Machine-learning estimates, not calculations

With ML-hybrid DFT (HSE06), we obtain for an interstitial fluorine atom adjacent to a substitutional sulfur impurity in cubic diamond (C) (remark: shallow levels aren't counted) a transition level ε(0/−1) measured down from the CBM of 0.74 eV.
With estimated hybrid DFT (HSE06), we obtain for silicon-site phosphorus adjacent to carbon-site arsenic in 4H-SiC a binding energy of the complex (isolated defects minus complex) for neutral defects of 0.77 eV.
With ML-estimated hybrid DFT (HSE06), we obtain for an interstitial potassium atom adjacent to silicon-site arsenic in α-quartz SiO$_{2}$ in P3$_{2}$21 a binding energy of the complex (isolated defects minus complex) for $\mathrm{As_{Si}}$ (q = -1) + $\mathrm{K_{i}}$ (q = -1) → ($\mathrm{As_{Si}}$–$\mathrm{K_{i}}$) (q = -2) of 0.68 eV.
Calculations on Mo migration by the interstitial mechanism in AlN in P63mc (wurtzite, charge +3) with estimated DFT (r2SCAN) yield a migration barrier of 2.23 eV.
With ML-hybrid DFT (HSE06), we obtain for gallium-site tin adjacent to zinc-site iron in InGaZnO$_{4}$ in P2/m (ordered alloy) (remark: shallow levels aren't counted) a transition level ε(+2/+1) measured from the VBM of 1.77 eV.
With ML-hybrid DFT (HSE06), we obtain for yttrium-site silicon adjacent to yttrium-site molybdenum in C-type Y$_{2}$O$_{3}$ a binding energy of the complex (isolated defects minus complex) for $\mathrm{Mo_{Y}}$ (q = 0) + $\mathrm{Si_{Y}}$ (q = +1) → ($\mathrm{Mo_{Y}}$–$\mathrm{Si_{Y}}$) (q = +1) of 0.56 eV.
With surrogate hybrid DFT (HSE06), we obtain for diffusion of interstitial ruthenium in corundum Al$_{2}$O$_{3}$ in R-3c (q = +3) a migration barrier of 4.04 eV.
Calculations on vacancy-assisted diffusion of substitutional strontium on gallium sites in zinc-blende GaSb in F-43m (q = -4) with estimated DFT (r2SCAN) yield a migration barrier of 2.3 eV.
With surrogate hybrid DFT (HSE06), we obtain for an oxygen interstitial adjacent to hafnium-site lutetium in m-HfO$_{2}$ (remark: shallow levels aren't counted) a transition level ε(−1/−3) measured from the VBM of 2.7 eV.
Calculations on diffusion of interstitial sulfur in β-Si$_{3}$N$_{4}$ in P6$_{3}$/m (q = +1) with surrogate DFT (r2SCAN) yield a migration barrier of 0.67 eV.
With surrogate hybrid DFT (HSE06), we obtain for oxygen-site nitrogen adjacent to magnesium-site iron in MgO in Fm-3m a binding energy of the complex (isolated defects minus complex) for neutral defects of 2.44 eV.
Calculations on an interstitial copper atom adjacent to zirconium-site silicon in ordered Hf$_{0.5}$Zr$_{0.5}$O$_{2}$ in Pc (ordered alloy) with estimated hybrid DFT (HSE06) (remark: shallow levels aren't counted) yield a transition level ε(+2/+1) measured from the VBM of 2.5 eV.
With surrogate hybrid DFT (HSE06), we obtain for silicon-site yttrium adjacent to hafnium-site tungsten in HfSiO$_{4}$ in I4$_{1}$/amd a binding energy of the complex (isolated defects minus complex) for $\mathrm{W_{Hf}}$ (q = +1) + $\mathrm{Y_{Si}}$ (q = -1) → ($\mathrm{W_{Hf}}$–$\mathrm{Y_{Si}}$) (q = 0) of 0.87 eV.
With ML-estimated hybrid DFT (HSE06), we obtain for indium-site titanium adjacent to indium-site tantalum in zinc-blende InP a binding energy of the complex (isolated defects minus complex) for neutral defects of 0.13 eV.
With estimated hybrid DFT (HSE06), we obtain for Ge on La's site next to Zn on La's site in rhombohedral LaAlO3 in R-3c (remark: shallow levels aren't counted) a transition level ε(−2/−4) measured from the VBM of 5.02 eV.
With ML-predicted hybrid DFT (HSE06), we obtain for an interstitial hydrogen atom adjacent to gallium-site titanium in zinc-blende GaAs in F-43m a binding energy of the complex (isolated defects minus complex) for neutral defects of 1.22 eV.